{"compound": "Mo(Pd) alloy at 600 K", "method": "ML-r2SCAN", "ΔG_seg at grain boundaries [eV]": -1.17}
{"compound": "Al(Se) alloy at 700 K", "method": "ML-r2SCAN", "ΔG_seg at grain boundaries [eV]": -0.88}
{"compound": "Ba in Pt at 700 K", "method": "ML-r2SCAN", "ΔG_seg at grain boundaries [eV]": -1.94}
{"compound": "Pd(Ca) alloy at 750 K", "method": "ML-r2SCAN", "ΔG_seg at grain boundaries [eV]": -0.52}
{"compound": "V in Al at 800 K", "method": "ML-r2SCAN", "ΔG_seg at grain boundaries [eV]": -0.22}
{"compound": "Rh(Co) alloy at 650 K", "method": "ML-r2SCAN", "ΔG_seg at grain boundaries [eV]": -0.18}
{"compound": "Ni(Tc) alloy at 500 K", "method": "ML-r2SCAN", "ΔG_seg at grain boundaries [eV]": -0.22}
{"compound": "Ni(Hg) alloy at 850 K", "method": "ML-r2SCAN", "ΔG_seg at grain boundaries [eV]": -0.78}